Estimated by a model fitted to DFT

Calculations on a single Ge vacancy paired with Zn substituting for Ge at nearest-neighbour distance in germanium with surrogate HSE06 yield a E_B (neutral) of 1.34 eV.
Calculations on the Mg_Hf-O_Hf pair in monoclinic HfO2 with ML-estimated HSE06 yield a pair binding energy at total charge +2 of 1.23 eV.
Calculations on C on the Zn sublattice adjacent to N substituting for O in wurtzite ZnO with ML-estimated HSE06 yield a binding energy (Fermi level at the valence band's top) of 0.7 eV.
With ML-estimated HSE06, we obtain for a complex of Sr occupying one Sn site and the Br-on-O substitution at nearest-neighbour separation in rutile SnO2 a binding energy (positive if they attract) (Br_O(+1) + Sr_Sn(-2) → Br_O–Sr_Sn(-1)) of 1.27 eV.
Calculations on the 1NN complex of Sr at a site normally held by Hf with Re at a site normally held by Hf in HfZrO4 (space group Pc) (an ordered alloy) with ML-HSE06 (remark: shallow levels aren't counted) yield an energy of the -2/-3 transition above the valence band top of 4.85 eV.
Calculations on a vanadium interstitial next to a substitutional silicon impurity at the indium site in indium gallium zinc oxide (InGaZnO4) (space group P2/m) (an ordered alloy) with ML-HSE yield a binding energy (positive if they attract) (Si_In(+1) + vanadium_i(+1) → Si_In–vanadium_i(+2)) of 0.32 eV.
With estimated HSE06 hybrid DFT, we obtain for In on Si's site next to interstitial vanadium (V, which isn't a vacancy) in diamond cubic Si (space group Fd-3m) (remark: shallow levels aren't counted) an ε(+/0) − Ev of 0.85 eV.
Calculations on the N interstitial [-1] in HfSiO4 (space group I41/amd) (zircon-type) with estimated r2SCAN yield a kinetic barrier to long-range diffusion of 1.19 eV.
With estimated HSE06, we obtain for the Sr_Si-H_i complex in β-Si3N4 a reaction energy gain for Sr_Si(-2) + H_i(-1) → Sr_Si–H_i(-3) of -0.66 eV.
Calculations on the -4 state of Ca_Y–V_Y pair in rhombohedral YOF with ML-estimated r2SCAN yield an energy barrier for diffusion (excluding formation) of 2.86 eV.
Calculations on W substituting C and migrating via a C vacancy in the 0 charge state in SiC (4H) with ML-HSE06 yield a migration barrier of 4.88 eV.
With ML-estimated HSE06, we obtain for Ga on the N sublattice directly beside the P-on-N substitution in 2H-AlN (remark: shallow levels aren't counted) a transition level above valence band (-1/-2) of 4.59 eV.
With ML-predicted HSE06, we obtain for Br substituting for N beside substitutional Al on the B sublattice in cubic BN a E_B (neutral) of 0.36 eV.
Calculations on Cl_int(-1) in MgO (rock-salt) with surrogate r2SCAN yield a migration barrier of 1.48 eV.
Calculations on the Nb-on-Ce substitution immediately neighbouring F substituting for O in ceria (CeO2) with ML-estimated HSE06 (remark: shallow levels aren't counted) yield an energy of the +1/0 transition above the valence band top of 3.21 eV.
Calculations on Fe on Al's site next to K on Al's site in θ-Al2O3 with ML-predicted HSE06 (remark: shallow levels aren't counted) yield a transition level above valence band (-1/-2) of 2.29 eV.
Calculations on the first-neighbour pair formed by one Cd atom in place of a host Zr atom and Sr substituting for Zr in monoclinic ZrO2 with estimated HSE06 yield a complex binding energy for total charge -4 of -0.55 eV.
Calculations on P on N's site next to Re on Ga's site in wurtzite GaN (space group P63mc) with ML-predicted HSE06 yield a Fermi-level-dependent binding energy at the valence band's top of 0.1 eV.
With ML-estimated r2SCAN, we obtain for the +2 state of Ca(i) in MoS2 (space group P63/mmc) (bulk 2H) a hopping barrier for long-range diffusion of 1.4 eV.
With ML-predicted HSE06, we obtain for a nearest-neighbor pair of a H_i interstitial and a Cr atom at an interstitial site in β-Ga2O3 (remark: shallow levels aren't counted) a transition level above valence band (+2/+1) of 3.18 eV.
Calculations on the Br_P-N_P pair in zinc-blende GaP (space group F-43m) with ML-estimated HSE06 yield a complex binding energy, Br_P(+2) + N_P(0) → Br_P–N_P(+2) of 0.12 eV.
Calculations on interstitial Ta in charge state +3 in bulk 2H-WSe2 with estimated r2SCAN yield a migration energy of 1.61 eV.
With estimated HSE06, we obtain for vacancy-assisted Se on O sites (with V_O) with charge 0 in ZrSiO4 (space group I41/amd) (zircon-type) a migration barrier of 4.26 eV.
Calculations on Ag on Cu's site next to Cd on Cu's site in cuprite (Cu2O) with ML-estimated HSE06 yield a binding energy of the pair in charge state -1 of 0.06 eV.